# Output of a DFT surrogate for possibly hypothetical materials

formula	symmetry	case	functional	remark	result
Y3CuGeSe7	P63	-	ML-r2SCAN+rVV10	-	mh 1.0 m0
CaMoSi2O6(110) slab	C2/c	from the bulk band edges	ML-r2SCAN+U	-	ionization potential (IP) 5.0 eV
LiGaP2S6	C2	-	ML-r2SCAN+rVV10	without LO-TO splitting	highest phonon wavenumber at q = 0 (without LO–TO splitting) 590 cm-1
film of cubic BaNbO3(110) on cubic thorium(IV) phosphide (100)	-	-	ML-r2SCAN+rVV10 with HSE06 band edges	this method failed a lab check	φBn -0.2 eV
film of ZrNi3 on 3C-SiC(110)	-	-	ML-r2SCAN with HSE06 band edges	this method failed a lab check	φBn 0.6 eV
Cu6TePd2S7	Pmn2_1	-	ML-r2SCAN meta-GGA	-	bare plasma frequency ωpl 2.1 eV
GaBi3O6	Cmc21	-	ML-r2SCANh	-	electronic contribution to the dielectric constant 5.3
VNiB3	Cmcm	neutral vacancy on the boron sublattice, boron chemical potential at its upper limit	ML-r2SCAN meta-GGA	-	formation energy 0.6 eV